crystal & functional & remark & result \\
\hline
amorphous Si15Ga85 & ML-r2SCAN+D3 & a learned potential made the glass & predicted band gap (tail states excluded) 1.8 eV \\
amorphous Se-Ge-Te (39 at.% Ge and 10 at.% Te, balance Se) & ML-HSE06 & a learned potential made the glass & predicted band gap (tail states excluded) 1.8 eV \\
amorphous scandium tantalum lanthanum oxide (Sc$_{0.56}$Ta$_{0.31}$La$_{0.13}$O$_{1.81}$) & ML-r2SCAN & a learned potential made the glass & predicted bandgap energy with band tails included 3.9 eV \\
amorphous Ga28Si10Te40S22 & ML-r2SCAN+D3 & a learned potential made the glass & predicted band gap (tail states excluded) 1.5 eV \\
amorphous scandium magnesium silicon oxide (Sc$_{0.63}$Mg$_{0.23}$Si$_{0.14}$O$_{1.455}$) & ML-HSE06 & a learned potential made the glass & predicted bandgap energy with band tails included 5.2 eV \\
amorphous silicon strontium magnesium titanium oxide (Si$_{0.36}$Sr$_{0.34}$Mg$_{0.24}$Ti$_{0.06}$O$_{1.42}$) & ML-r2SCAN & a learned potential made the glass & predicted bandgap energy with band tails included 3.7 eV \\
amorphous aluminum silicon lanthanum oxide (Al$_{0.65}$Si$_{0.21}$La$_{0.14}$O$_{1.605}$) & ML-HSE06 & a learned potential made the glass & predicted bandgap energy with band tails included 5.5 eV \\
amorphous TaMgTiON (23.5 at.% Ta, 9.6 at.% Mg, 2.5 at.% Ti, 46.3 at.% O and 18 at.% N) & ML-r2SCAN & a learned potential made the glass & predicted bandgap energy with band tails included 2.6 eV \\